Machine-learning estimates, not calculations

When P at an O site next to interstitial H in θ-Al2O3 is calculated with ML-estimated HSE06, the stabilization energy of the pair in P_O(-1) + H_i(-1) → P_O–H_i(-2) is -0.36 eV.

We ran ML-predicted HSE06 on As substituting for N directly beside one Ge atom in place of a host Al atom in w-AlN and found that its binding energy (positive if they attract) (As_N(+1) + Ge_Al(+1) → As_N–Ge_Al(+2)) is -0.27 eV.

When the Hf_i defect with the V_O defect as its nearest neighbour in monoclinic HfO2 is calculated with ML-predicted HSE06, the defect-pair binding energy for v_O(-1) + Hf_i(-1) → v_O–Hf_i(-2) is 2.33 eV.

We ran ML-HSE06 on the B_Si substitutional defect next to the Pd-on-Si substitution in silicon and found that its binding energy of the pair in charge state +1 is 0.71 eV.

We ran surrogate HSE06 on Bi at a site normally held by Si paired with C occupying one Si site at nearest-neighbour distance in 4H-SiC and found that its binding energy (positive if they attract) (Bi_Si(-1) + C_Si(0) → Bi_Si–C_Si(-1)) is 0.53 eV.

When the C_O-Cu_Si pair in alpha-quartz SiO2 (P3221) is calculated with ML-HSE06, the binding energy associated with C_O(+2) + Cu_Si(0) → C_O–Cu_Si(+2) is 7.84 eV.

When Ti replacing a Mo atom beside a Ta atom occupying a Mo site in molybdenite (MoS2) (P63/mmc) is calculated with estimated HSE06, the binding energy evaluated at the valence band's top is -0.04 eV.

When the first-neighbour pair formed by substitutional C on the O site and an extra Co atom between lattice sites in argutite (GeO2) is calculated with estimated HSE06, the binding energy (positive if they attract) (C_O(-1) + Co_i(+1) → C_O–Co_i(0)) is 1.94 eV.

When In replacing a Ti atom next to an extra, interstitial N atom in anatase TiO2 (I41/amd) is calculated with surrogate HSE06, the binding energy in the neutral charge state is 1.8 eV.

We ran ML-HSE06 on the As_O-Sc_Zr pair in monoclinic ZrO2 and found that its energy lowering upon pairing, As_O(+3) + Sc_Zr(-1) → As_O–Sc_Zr(+2) is 1.28 eV.

We ran ML-estimated HSE06 on Zr at a site normally held by Ga and substitutional Zr on the Ga site on neighbouring sites in InGaZnO4 (P2/m) (an ordered alloy) and found that its charge-conserving binding energy for Zr_Ga(+1) + Zr_Ga(+1) → Zr_Ga–Zr_Ga(+2) is -0.1 eV.

When a nitrogen atom at an interstitial site paired with interstitial oxygen in germanium is calculated with ML-predicted HSE06, the energy released by the reaction N_i(+1) + O_i(0) → N_i–O_i(+1) is 1.35 eV.

When As on Sb's site next to interstitial H in cubic GaSb is calculated with estimated HSE06, the binding energy (positive if they attract) (As_Sb(0) + H_i(+1) → As_Sb–H_i(+1)) is 0.51 eV.

We ran surrogate HSE06 on F at a site normally held by N and Re occupying one Ga site on neighbouring sites in wurtzite GaN and found that its complex binding energy for total charge 0 is 1.19 eV.

We ran estimated HSE06 on a single Te atom replacing O and the Be_i defect side by side in monoclinic Ga2O3 and found that its binding energy associated with Te_O(0) + Be_i(+2) → Te_O–Be_i(+2) is 0.14 eV.

We ran ML-HSE06 on the P_Ge-Pt_Ge pair in zinc-blende SiGe (an ordered alloy) and found that its energy released by the reaction P_Ge(+1) + Pt_Ge(-2) → P_Ge–Pt_Ge(-1) is 0.65 eV.